| compound | space group | method | energy distance from the lowest conduction band to the next [eV] |
|---|---|---|---|
| monoclinic C13H18Ge3 | No. 4 | ML-r2SCAN+rVV10 | 0.02 |
| rhombohedral Cs6Si43H6 | No. 155 | ML-DFT (r2SCAN) | 0.16 |